Estimated by a model fitted to DFT

{"formula": "trigonal HfTe2(0001) deposited on rhombohedral Bi(0001)", "xc": "ML-estimated r2SCAN+rVV10", "work of separation (WoS) [J/m2]": 0.3}
{"formula": "orthorhombic BaI2(100) deposited on tetragonal TmOI(001)", "xc": "ML-estimated r2SCAN+rVV10", "work of separation (WoS) [J/m2]": 0.2}
{"formula": "monoclinic ScTaO4(010) deposited on tetragonal Bi2OS2(001)", "xc": "ML-estimated r2SCAN+rVV10", "work of separation (WoS) [J/m2]": 0.5}
{"formula": "monoclinic Ga4GeO8(20-1) deposited on cubic BaZrO3(100)", "xc": "ML-estimated r2SCAN+rVV10", "work of separation (WoS) [J/m2]": 0.7}
{"formula": "orthorhombic Pd3S(111) deposited on high-temperature BaSiO3(001)", "xc": "ML-estimated r2SCAN+rVV10", "remark": "this method failed a lab check: work of separation", "work of separation (WoS) [J/m2]": 0.9}
{"formula": "cubic Fe(100) deposited on tetragonal Co2B(101)", "xc": "ML-estimated r2SCAN+rVV10", "work of separation (WoS) [J/m2]": 4.1}
{"formula": "orthorhombic ZrSi(010) deposited on tetragonal Cu2ZnGeSe4(001)", "xc": "ML-estimated r2SCAN+rVV10", "remark": "this method failed a lab check: work of separation", "work of separation (WoS) [J/m2]": 1.6}
{"formula": "P21/m TiS3(10-1) on Fm-3m PbTe(100)", "xc": "ML-estimated r2SCAN+rVV10", "work of separation (WoS) [J/m2]": 0.4}
{"formula": "hexagonal Ta3AlC2(0001) deposited on orthorhombic Cr3C2(101)", "xc": "ML-estimated r2SCAN+rVV10", "work of separation (WoS) [J/m2]": 5.1}
{"formula": "hexagonal Tm(0001) deposited on rhombohedral ScCl3(0001)", "xc": "ML-estimated r2SCAN+rVV10", "remark": "this method failed a lab check: work of separation", "work of separation (WoS) [J/m2]": 0.9}
{"formula": "I41/amd Mo2N(100) on P21/c Ba2Bi2O5(100)", "xc": "ML-estimated r2SCAN+rVV10", "remark": "this method failed a lab check: work of separation", "work of separation (WoS) [J/m2]": 1.4}
{"formula": "R-3m PdCoO2(0001) on P21/c As2Se3(010)", "xc": "ML-estimated r2SCAN+rVV10", "remark": "this method failed a lab check: work of separation", "work of separation (WoS) [J/m2]": 2.4}
{"formula": "tetragonal Ta5Ge3(110) deposited on face-centered cubic Ag(111)", "xc": "ML-estimated r2SCAN+rVV10", "work of separation (WoS) [J/m2]": 2.7}
{"formula": "Cu3Au-type HfIr3(100) deposited on face-centered cubic Pt(110)", "xc": "ML-estimated r2SCAN+rVV10", "work of separation (WoS) [J/m2]": 5.5}
{"formula": "C2/m Ga2O3(100) on I-4 Cu2ZnGeTe4(100)", "xc": "ML-estimated r2SCAN+rVV10", "work of separation (WoS) [J/m2]": 0.2}
{"formula": "tetragonal Nb21S8(110) deposited on hexagonal Tm(10-10)", "xc": "ML-estimated r2SCAN+rVV10", "work of separation (WoS) [J/m2]": 3.2}
{"formula": "body-centered cubic V(100) deposited on rhombohedral CrCl3(0001)", "xc": "ML-estimated r2SCAN+rVV10", "remark": "this method failed a lab check: work of separation", "work of separation (WoS) [J/m2]": 0.7}
{"formula": "Cu(001) on Ti-ended Ti2GaC(0001) (211 MAX structure)", "xc": "ML-estimated r2SCAN+rVV10", "remark": "this method has passed no lab check, and failed one on pairs that react", "interfacial cleavage energy [J/m2]": 4.4}
{"formula": "I4/mmm ZrAl3(101) on P6/mmm MgB2(0001)", "xc": "ML-estimated r2SCAN+rVV10", "work of separation (WoS) [J/m2]": 4.9}
{"formula": "Fm-3m Li2Te(111) on R-3c Al2O3(0001)", "xc": "ML-estimated r2SCAN+rVV10", "work of separation (WoS) [J/m2]": 1.8}
{"formula": "Fd-3m LaPt2(110) on Ama2 Sr2GeSe4(100)", "xc": "ML-estimated r2SCAN+rVV10", "remark": "this method failed a lab check: work of separation", "work of separation (WoS) [J/m2]": 1.5}
{"formula": "cubic LaRh2(110) deposited on hexagonal TaB2(0001)", "xc": "ML-estimated r2SCAN+rVV10", "work of separation (WoS) [J/m2]": 4.6}
{"formula": "face-centered cubic Ni(100) deposited on hexagonal BaAg5(11-21)", "xc": "ML-estimated r2SCAN+rVV10", "work of separation (WoS) [J/m2]": 2.6}
{"formula": "CsCl-type HoRh(110) deposited on cubic SrTiO3(110)", "xc": "ML-estimated r2SCAN+rVV10", "remark": "this method failed a lab check: work of separation", "work of separation (WoS) [J/m2]": 1.9}
{"formula": "orthorhombic CrB(010) deposited on hexagonal LaGa2(0001)", "xc": "ML-estimated r2SCAN+rVV10", "work of separation (WoS) [J/m2]": 3.4}
{"formula": "cubic HfRu(111) deposited on trigonal MgBr2(0001)", "xc": "ML-estimated r2SCAN+rVV10", "remark": "this method failed a lab check: work of separation", "work of separation (WoS) [J/m2]": 0.5}
{"formula": "V(110) on top of MoN(10−10) (δ-MoN structure)", "xc": "ML-estimated r2SCAN+rVV10", "remark": "this method has passed no lab check, and failed one on pairs that react", "interfacial cleavage energy [J/m2]": 5.1}
{"formula": "α-Al(100) deposited on tetragonal BiOF(001)", "xc": "ML-estimated r2SCAN+rVV10", "remark": "this method failed a lab check: work of separation", "work of separation (WoS) [J/m2]": 0.6}
{"formula": "hexagonal NbN(10-10) deposited on NaCl-type InTe(111)", "xc": "ML-estimated r2SCAN+rVV10", "work of separation (WoS) [J/m2]": 0.8}
{"formula": "Be(0001) on top of Mo2C(101) (ζ-Fe2N structure)", "xc": "ML-estimated r2SCAN+rVV10", "remark": "this method has passed no lab check, and failed one on pairs that react", "interfacial cleavage energy [J/m2]": 3.6}
{"formula": "AgMg(110) on B-ended VB2(0001) (aluminium diboride structure)", "xc": "ML-estimated r2SCAN+rVV10", "remark": "this method has passed no lab check, and failed one on pairs that react", "interfacial cleavage energy [J/m2]": 2.7}
{"formula": "Im-3m Cr(110) on Fd-3m TiW(110) [bcc (110)]", "xc": "ML-estimated r2SCAN+rVV10", "work of separation (WoS) [J/m2]": 4.3}